Q: What does ML-r²SCAN give for a (110)-oriented Ir6Al2O surface in Fm-3m, No. 225?
A: The work function is 4.9 eV.

Task: estimate the ML-r2SCAN+rVV10 result for a film of SiSe2 (110) on CsErSe2 (0001) (R-3m) (remark: this method failed a lab check).
Answer: ideal work of separation 0.2 J m-2

Q: What does ML-r²SCAN give for In dissolved in Ag at 550 K?
A: The segregation free energy at grain boundaries (ΔF_seg) is -0.1 eV.

Q: What does ML-r2SCAN+D3 give for GeSbS glass (atomic ratio Ge:Sb:S = 28:17:55) (remark: a learned potential made the glass)?
A: The ΔE_form is -0.2 eV per atom.

Task: estimate the ML-r²SCAN result for MnCo2NiAl4 in R-3m, No. 166.
Answer: shear modulus 96 GPa

Q: What does ML-r2SCAN+rVV10 with HSE06 band edges give for Nb (110) on a Ti-ended CaTiO3 (010) (orthorhombic perovskite type) substrate?
A: The n-SBH is 0.3 eV.

Q: What does ML-r²SCAN give for an isolated Sr solute atom in osmium in Im-3m, No. 229?
A: The solution energy relative to the elemental solute is 5.4 eV.

Q: What does ML-r²SCAN give for a (100)-oriented Pd5Te4 surface in Pnn2, No. 34?
A: The work function is 4.9 eV.

Task: estimate the ML-r2SCAN+rVV10 result for amorphous Ti62Nb31Hf7 oxide (remark: a learned potential made the glass).
Answer: Young's modulus 107 GPa

Q: What does ML-revTPSS give for Ho3CrO4 in P4/mmm, No. 123?
A: The formation energy from the elements is -2.9 eV per atom.

Q: What does ML-r²SCAN give for a (001)-oriented Ti3ZrMn4 surface in I4/mmm, No. 139?
A: The work function is 3.4 eV.

Task: estimate the ML-r2SCAN+rVV10 with HSE06 band edges result for Fd-3m LaPt2(100) on P42/nmc HfO2(001) (remark: this method failed a lab check).
Answer: n-SBH 1.8 eV

Task: estimate the ML-r2SCAN+rVV10 result for BaSnSb2S6 in P21/c, No. 14.
Answer: electron effective mass 0.7 m_0

Task: estimate the ML-r2SCAN+U result for K2AsVO5 in P4/nmm (remark: without LO-TO splitting).
Answer: highest Γ-point phonon frequency 947 cm-1

Task: estimate the ML-r2SCAN+rVV10 on a learned potential's paths result for selenium interstitial migration in Tl3In5Se8 in P422, No. 89 (path: the easiest).
Answer: activation energy for migration 0.7 eV

Q: What does ML-r²SCAN give for Li2BaPb2UO9 in P-3c1, No. 165 (temperature: 300)?
A: The isotropic average of the lattice thermal conductivity tensor at 300 K without isotopic disorder (phonon Boltzmann equation, r2SCAN meta-GGA) is 2.8 W/(m·K).

Task: estimate the ML-HSE06 result for GaGeSeS glass (atomic ratio Ga:Ge:Se:S = 18:24:37:21) (remark: a learned potential made the glass).
Answer: estimated E_g excluding tail states 2.4 eV

Task: estimate the ML-HSE06 result for Al vacancy in Dy3CoAlS7 in P63 (remark: further charges may be stable; 4f levels left out).
Answer: trap level E_t − E_v (0/-1) 0.7 eV

Task: estimate the ML-r2SCANh result for ZnMg7Hg8O16 in C2/m.
Answer: formation energy from the elements -1.6 eV per atom

Q: What does an ML model of a learned potential give for GeSb glass (atomic ratio Ge:Sb = 11:89)?
A: The mass density is 5.7 g cm⁻³.

Task: estimate the ML-r2SCAN+rVV10 result for RbBCl4 in P-421c, No. 114.
Answer: hole effective mass m_h* 6 m_0

Q: What does ML-HSE06 give for SrCa3Mn2O8 in Cmmm, No. 65?
A: The high-frequency relative permittivity is 5.0.

Q: What does ML-r²SCAN give for BeCu/Ge (111)?
A: The interfacial energy γ is 1.1 J m-2.

Task: estimate the ML-r2SCAN+rVV10 result for a film of Li (111) on CsBr (110) (remark: this method failed a lab check).
Answer: ideal work of separation 0.3 J m-2